Rough figures, taken from calculations and perturbed at random.

In the approximate r2SCAN description of migration of the B interstitial in diamond-cubic germanium (charge state +1), the barrier to long-range migration in three dimensions is about 0.41 eV.
Going by approximate HSE06, the migration energy along [0 0 1] for migration of the Si interstitial in β-gallium oxide (charge state +4) (remark: In r2SCAN a form with the displaced host atom further from the guest, or the host further rearranged, lies up to 0.2 eV below the lowest compact form) should be about 1.04 eV.
Question: For vacancy-assisted diffusion of substitutional Mg on Ca sites in fluorite-type calcium fluoride (charge state -2), what is the barrier to long-range migration in three dimensions in approximate r2SCAN? Answer: 2.2 eV.
What does approximate HSE06 give for the migration energy along [0 0 1] of Ni migration by the interstitial mechanism in HfO2 (Pca21, polar orthorhombic, charge +2, unpaired electrons: 2)? about 2.4 eV.
The approximate r2SCAN value of the barrier to long-range migration in three dimensions for migration of the Br interstitial in rhombohedral lithium tantalate (charge state -1) (remark: In r2SCAN another form that isn't compact lies up to 0.5 eV below the one that the barrier counts from; The lowest form's or the saddle's largest moves, in the smaller cell and then in HSE06, add up to over 0.8 Å, so HSE06's value is less sure) is about 1.4 eV.
The approximate HSE06 number for the energy barrier for migration within the (0 0 1) plane of Sn migration by the interstitial mechanism in WS2 (P63/mmc, bulk 2H, charge +2) (remark: r2SCAN's barrier changed by -0.31 eV from the smaller supercell to the larger, so it may not be converged in the cell's size) is about 1.3 eV.
Going by approximate r2SCAN, the migration energy along [1 0 1] for migration of the Ti interstitial in monoclinic hafnium oxide (charge state +4) should be about 2.8 eV.
With approximate HSE06, the migration energy along [0 0 1] for Cu migration by the interstitial mechanism in GeO2 (P42/mnm, rutile, charge +2, unpaired electrons: 1) is 0.41 eV.
When migration of the Ni interstitial in θ-alumina (charge state +2, unpaired electrons: 2) is treated with approximate HSE06, the migration energy along [0 1 0] is about 0.7 eV.
The short answer is that the approximate r2SCAN energy barrier for migration within the (0 0 1) plane for migration of the Be interstitial in bulk 2H-tungsten diselenide (charge state +2) is 0.97 eV.
